ML-r²SCAN predicts that the Cd3Ta–a-ZrO2 interface (remark: a learned potential made the glass) has a unrelaxed work of separation of 0.82 J/m². ML-r²SCAN gives the crystalline NiW–a-HfO2 interface (remark: a learned potential made the glass) a unrelaxed work of separation of 2.94 J/m². ML-r²SCAN gives the Ca3Ni–a-HfSiO4 interface (remark: a learned potential made the glass) a unrelaxed work of separation of 2.50 J/m². ML-r²SCAN gives crystalline Al3Zr on amorphous Al2O3 (remark: a learned potential made the glass) a unrelaxed work of separation of 1.71 J/m². ML-r²SCAN gives crystalline RuC on amorphous ZrO2 (remark: a learned potential made the glass) a unrelaxed work of separation of 1.98 J/m². ML-r²SCAN predicts that the CoSc–a-ZrO2 interface (remark: a learned potential made the glass) has a unrelaxed work of separation of 4.03 J/m². ML-r²SCAN predicts that the crystalline CoN–a-HfO2 interface (remark: a learned potential made the glass) has a unrelaxed work of separation of 1.73 J/m². ML-r²SCAN gives the largely disordered VPt–a-HfO2 interface (remark: a learned potential made the glass) a unrelaxed work of separation of 3.35 J/m². ML-r²SCAN gives the crystalline AgTi–a-HfO2 interface (remark: a learned potential made the glass) a unrelaxed work of separation of 2.84 J/m². ML-r²SCAN gives crystalline AlMo on amorphous HfO2 with 4.5 O/nm² between them (remark: a learned potential made the glass) a unrelaxed work of separation of 2.93 J/m². ML-r²SCAN predicts that largely disordered TlZn on amorphous Al2O3 with 4.5 O/nm² between them (remark: a learned potential made the glass) has a unrelaxed work of separation of 2.30 J/m². ML-r²SCAN gives the PdTi–a-HfSiO4 interface (remark: a learned potential made the glass) a unrelaxed work of separation of 1.97 J/m². ML-r²SCAN predicts that the crystalline CrTa–a-ZrO2 interface (remark: a learned potential made the glass) has a unrelaxed work of separation of 3.71 J/m². ML-r²SCAN gives the HfW3–a-SiO2 interface (remark: a learned potential made the glass) a unrelaxed work of separation of 2.58 J/m². ML-r²SCAN predicts that the Cr3Mo–a-HfO2 interface, interfacial oxygen 4.5 nm⁻² (remark: a learned potential made the glass) has a unrelaxed work of separation of 3.02 J/m². ML-r²SCAN gives the Au3Ta–a-Al2O3 interface, interfacial oxygen 7 nm⁻² (remark: a learned potential made the glass) a unrelaxed work of separation of 2.64 J/m².